A fitted model's guesses for possibly hypothetical materials.

formula, space group, system, theory, result
HgAg2SiTe4(1 1 0) surface, I-4, -, an ML model of the study of adsorption in HSE06 (starting from r2SCAN's structures), E_ads of CO (HSE06) -0.33 eV
Au12Pd5Ba2(0001) surface, R-3m, -, ML-RPBE, energy of nitrogen adsorption with the revised Perdew–Burke–Ernzerhof (RPBE) functional 1.89 eV
Y2Ba3O6(0 0 1) surface, I4/mmm, -, an ML model of the study of adsorption in HSE06+D4 (starting from r2SCAN's structures), ΔE_F* (HSE06+D4) 0.63 eV
TiS2(1 1 0) surface, P42/mnm, -, ML-RPBE, energy of hydrogen adsorption with the revised Perdew–Burke–Ernzerhof (RPBE) functional -0.08 eV
Mg4Cu2TePd6, P63mc, (0001) surface, ML-r²SCAN, H adsorption energy (r2SCAN) -0.50 eV
AgFe4Zr(1 1 0) surface, F-43m, -, ML-r²SCAN, H adsorption energy (r2SCAN) -0.85 eV
Bi4Se3O3(0 1 0) surface, Pmc21, -, an ML model of the study of adsorption in HSE06+D4 (starting from r2SCAN+rVV10's structures), adsorption energy E_ads of CO calculated using HSE06 with the D4 dispersion correction -0.28 eV
RhTh2(2 1 1) surface, I4/mcm, -, ML-RPBE, energy of carbon adsorption with the revised Perdew–Burke–Ernzerhof (RPBE) functional 1.18 eV
Ca2PdCuP2, P-6m2, (10-13) surface, ML-RPBE, energy of hydrogen adsorption with the revised Perdew–Burke–Ernzerhof (RPBE) functional -0.34 eV
Ti3GaC2, P63/mmc, (11-22) surface, ML-RPBE, energy of nitrogen adsorption with the revised Perdew–Burke–Ernzerhof (RPBE) functional -1.59 eV
HfMnN(1 0 2) surface, P21/m, -, ML-r²SCAN, H adsorption energy (r2SCAN) -0.97 eV
PbIr2Tb2(2 0 1) surface, P4/mbm, -, ML-RPBE, E_ads of CH3 (RPBE) 0.62 eV
Hf8InCaF3N7(1 1 3) surface, P2/m, -, an ML model of the study of adsorption in HSE06+D4 (starting from r2SCAN's structures), ΔE_H* (HSE06+D4) -0.77 eV
Li2BaSiSe4, I-42m, (001) surface, an ML model of the study of adsorption in HSE06+D4 (starting from r2SCAN+rVV10's structures), ΔE_S* (HSE06+D4) 0.32 eV
ZnCr4SiC2(0001) surface, P-6m2, -, an ML model of the study of adsorption in HSE06+D4 (starting from r2SCAN's structures), adsorption energy E_ads of OH calculated using HSE06 with the D4 dispersion correction -1.44 eV
NbO2(2 1 1) surface, P42/mnm, -, ML-RPBE, energy of hydrogen adsorption with the revised Perdew–Burke–Ernzerhof (RPBE) functional -0.07 eV